Output of a DFT surrogate for known or invented materials:

[ML-r²SCAN with HSE06 band edges] ZrO2 [P42/nmc], F on O's site, in the growth that favours it most (remark: further charges may be stable): defect formation energy E^f for a mid-gap Fermi level = -1.77 eV
[ML-DFT-r2SCAN] CsRbWO₂F₄ [Ama2, orthorhombic]: modulus of rigidity (G) = 11.5 GPa
[ML-r²SCAN+rVV10 with HSE06 band edges] Fe(110) on top of Ca-terminated CaZrO₃(010): Schottky barrier Φ_n = 1.58 eV
[ML-r²SCAN+rVV10] single-layer WSSe (Se side down) in contact with PtTe₂: unrelaxed interfacial cleavage energy = 0.28 J m-2
[ML-r²SCAN+rVV10] CdZn₂Se₃ [I4/mcm, tetragonal], (001)-oriented surface: surface formation energy = 0.52 J m-2
[ML-DFT-PBEsol] Y3ScRu8 [R-3m]: K_0 = 185 GPa
[an ML model of the study of adsorption in HSE06+D4 (starting from r²SCAN's structures)] Zr₇Mn₁₅C₁₄ [Cm, monoclinic], (110)-oriented surface: E_ads of CO (HSE06+D4) = -2.36 eV
[ML-DFT-r2SCAN] Ba₅Sr₁₅Te₁₉O [P1, triclinic]: predicted E_g = 2.09 eV
[ML-r²SCAN+rVV10] BaTe(100) (Fm3̄m)/Mg₃NF₃(100) (Pm3̄m) stack (remark: this method failed a lab check): work of separation (WoS) = 0.52 J m-2
[ML-DFT-HSE06] ZnNiSb₂P₂S₄ [P2₁, monoclinic]: optical permittivity ε_opt = 8.8
[ML-DFT-HSE06] Ba5Ir2Sn5 [C2/m]: predicted E_g = 0.00 eV
[an ML model of the study of a defect (r²SCAN, against HSE06's band edges)] MgMo₂O₇ [P2₁/c, monoclinic], H interstitial defect (Hᵢ) (remark: further charges may be stable): ΔE_f of the defect at midgap under optimal growth conditions for its formation = 0.35 eV
[ML-r²SCAN+rVV10 with HSE06 band edges] NaAlSnP₂ [P3m1, trigonal], Mg-for-Na substitution (MgNa), under the most favorable growth conditions for the defect (remark: further charges may be stable): defect formation energy E^f for a mid-gap Fermi level = 0.89 eV
[ML-DFT-r2SCAN] Ti₂Ta₂NbC₅ [R3m, rhombohedral], (0001)-oriented surface: r²SCAN adsorption energy of H = -1.10 eV
[ML-r²SCAN with HSE06 band edges] SiGe(100) covered by ScPd (remark: this method failed a lab check): Schottky barrier Φ_n = 0.36 eV
[ML-r²SCAN+rVV10] amorphous Ge44Te8Sn30Se18 (remark: a learned potential made the glass): ρ = 5.57 g/cc
[ML-r²SCAN+rVV10 with HSE06 band edges] Cu(111) on Si3N4(10−10) (β-silicon nitride structure): Schottky barrier Φ_n = 3.70 eV
[ML-r²SCAN+rVV10 with HSE06 band edges] RbTh₂Sb₃ [P3̄m1, trigonal], Rb on the Th site (RbTh) (remark: further charges may be stable): charge-state transition level (0/+1) referenced to the VBM = 0.09 eV
[ML-DFT-r2SCAN] NaBaAlO3 [C2/c]: hole mass = 3.3 mₑ
[ML-DFT-r2SCAN] HfSi₃₉C₄₀ [Cm, monoclinic], (010)-oriented surface: *CO adsorption energy ΔE from r2SCAN = -1.80 eV
[ML-HSE06 + SOC] Al₀.₈₇₅Ga₀.₁₂₅As/In₀.₁₂₅Al₀.₁₂₅Ga₀.₇₅Sb, pseudomorphic on InP(001) (remark: this method failed a lab check): valence band offset of Al₀.₈₇₅Ga₀.₁₂₅As with respect to In₀.₁₂₅Al₀.₁₂₅Ga₀.₇₅Sb = -1.20 eV
[ML-DFT-r2SCAN] RaCu₂Si₂O₇ [Pnma, orthorhombic], (011)-oriented surface, from the bulk band edges: ionisation energy = 5.76 eV
[ML-DFT-r2SCAN] Ho₃Al₂ [P4₂/mnm, tetragonal], neutral Al vacancy defect (VAl), Al-rich chemical potentials: E_form = 2.02 eV
[ML-DFT-r2SCAN] RhCu9Al8 [P-3m1], (0001) surface: surface formation energy = 1.30 J m-2